Output of a DFT surrogate (not simulated directly).

When Sb2CrO4 [P42_12, tetragonal] is calculated with ML-r2SCAN+U, the elastic constant (C66) is 34 GPa. We ran ML-r2SCAN+rVV10 on Rb3NaPa2S6 [C2/m] and found that its volume is 28 Å³/atom. When ReCo3Al4 [R-3m] is calculated with ML-r2SCAN, the interband ε2 (5 eV) is 8.3. When Au3Pd4Sb2 [C2/m, monoclinic] is calculated with ML-r2SCAN, the reflectance (550 nm) is 54 %. We ran ML-DD-RSH-CAM on Te incorporated on the Se sublattice in GeAsSe [C2/m, monoclinic] (remark: further charges may be stable) and found that its transition level below conduction band (0/-1) is 0.0 eV. We ran ML-r2SCAN on Mn3Zr3Ge2Si [P-62m, hexagonal] and found that its magnetisation is 0.70 T. When Cu3SnZn2 [P6_3/mmc, hexagonal] is calculated with ML-r2SCAN, the width of hyperbolic range is 0.00 eV. When tetragonal MnPt(001)/monoclinic ZnV2O6(001) is calculated with ML-r2SCAN+rVV10, the interface dipole is -0.2 eV. We ran ML-r2SCAN+rVV10 on La8SbAs3Se4 [R-3m, rhombohedral] and found that its hydrostatic bulk modulus is 72 GPa. We ran ML-r2SCAN on Hf4GaY2 [I4/mmm, tetragonal] and found that its interband ε2 (0.75 eV) is 47. When Ba2CaV2Si4O14 [P1] is calculated with ML-r2SCAN+U, the distance to the next conduction band of its spin is 0.3 eV. We ran ML-r2SCAN on LaTi4Zn7Si2Ru3 [P4/mmm] and found that its Debye temperature is 395 K.